Surrogate-model predictions for known or invented materials

At the ML-r²SCAN+rVV10 level, Ru(0001) on TaN-ended Ta2N(11−21) (ε-Fe2N structure) (remark: this method failed a lab check) shows a work of separation of 5.0 J/m².